Machine-learning estimates, not calculations

{"formula": "ZnSiN₂(100) on top of Rb₂S₃(110)", "xc": "ML-r2SCAN+rVV10", "separation work [J/m2]": 0.61}
{"formula": "Sr(111)/baddeleyite-type ZrO₂(001)", "xc": "ML-r2SCAN+rVV10", "remark": "this method failed a lab check: a work of adhesion's change between two substrates", "ideal work of separation (W_sep) [J/m2]": 1.41}
{"formula": "SrZn₂P₂(10-11) on top of Cu₂CdSiS₄(010)", "xc": "ML-r2SCAN+rVV10", "separation work [J/m2]": 0.47}
{"formula": "Im-3m Cs(110) on P6/mmm NbAu2(11-20)", "xc": "ML-r2SCAN+rVV10", "separation work [J/m2]": 1.21}
{"formula": "NiSi(001) on top of Ni₃Ge(110)", "xc": "ML-r2SCAN+rVV10", "separation work [J/m2]": 4.27}
{"formula": "IrGe(011) on top of InSe(0001) [P6₃/mmc]", "xc": "ML-r2SCAN+rVV10", "remark": "this method failed a lab check: work of separation", "separation work [J/m2]": 0.5}
{"formula": "CoSi(110) on top of tetragonal ZrO₂(100)", "xc": "ML-r2SCAN+rVV10", "remark": "this method failed a lab check: work of separation", "separation work [J/m2]": 1.36}
{"formula": "Fm-3m Ir2P(100) on Pmn21 AgCu2PS4(010)", "xc": "ML-r2SCAN+rVV10", "remark": "this method failed a lab check: work of separation", "separation work [J/m2]": 1.98}